Values estimated by a neural network for possibly hypothetical materials (not first-principles results).

BaAuSi3 (No. 107) / ML-r2SCAN meta-GGA / highest plasma frequency ωp in any direction 5.49 eV
Y3Ge2 (P-3m1) / ML-r2SCAN meta-GGA / highest plasma frequency ωp in any direction 2.41 eV
Sc2InP (No. 166) / ML-r2SCAN meta-GGA / highest plasma frequency ωp in any direction 4.36 eV
La9Y6Te4As3P8 (No. 1) / ML-r2SCAN+rVV10 / highest plasma frequency ωp in any direction 3.01 eV
La2Cu4Ge3Bi (No. 115) / ML-r2SCAN meta-GGA / highest plasma frequency ωp in any direction 4.38 eV
Pd8Zn2As (No. 71) / ML-r2SCAN meta-GGA / highest plasma frequency ωp in any direction 4.69 eV
La6NiAg (No. 139) / ML-r2SCAN meta-GGA / highest plasma frequency ωp in any direction 3.18 eV
Ti2LiRu5B2 (No. 127) / ML-r2SCAN meta-GGA / highest plasma frequency ωp in any direction 5.28 eV
Ag6HgF12 (No. 148) / ML-r2SCAN+U / highest plasma frequency ωp in any direction 0.82 eV
Hf6Ge2Ga (P-62m) / ML-r2SCAN meta-GGA / highest plasma frequency ωp in any direction 4.68 eV
Y2Pt3ZnSn4 (No. 115) / ML-r2SCAN meta-GGA / highest plasma frequency ωp in any direction 4.93 eV
Ba2Au2SbMo (No. 67) / ML-r2SCAN+rVV10 / highest plasma frequency ωp in any direction 3.07 eV
Ca4Ru2ZnGa (P321) / ML-r2SCAN meta-GGA / highest plasma frequency ωp in any direction 2.91 eV
RhCu2Zn (No. 123) / ML-r2SCAN meta-GGA / highest plasma frequency ωp in any direction 6.05 eV
LaPRh (No. 187) / ML-r2SCAN meta-GGA / highest plasma frequency ωp in any direction 4.39 eV
Nd2Zn6Sn3 (No. 189) / ML-r2SCAN meta-GGA / highest plasma frequency ωp in any direction 2.34 eV
Sc3Mg2Al (No. 123) / ML-r2SCAN meta-GGA / highest plasma frequency ωp in any direction 3.22 eV
Er2Cu12As7 (No. 174) / ML-r2SCAN meta-GGA / highest plasma frequency ωp in any direction 2.87 eV
Sr2MgPt3As4 (Pm) / ML-r2SCAN meta-GGA / highest plasma frequency ωp in any direction 4.05 eV
Y3IrCu2Sn3 (No. 189) / ML-r2SCAN meta-GGA / highest plasma frequency ωp in any direction 3.63 eV
Np2Al11Cu2SiRu12Au4 (I-4m2) / ML-r2SCAN meta-GGA / highest plasma frequency ωp in any direction 3.22 eV
BaSr2As6Ir3 (No. 72) / ML-r2SCAN meta-GGA / highest plasma frequency ωp in any direction 3.15 eV
In2Sn5 (I-4) / ML-r2SCAN meta-GGA / highest plasma frequency ωp in any direction 5.01 eV
Hf2Pd3Sr (No. 51) / ML-r2SCAN meta-GGA / highest plasma frequency ωp in any direction 3.78 eV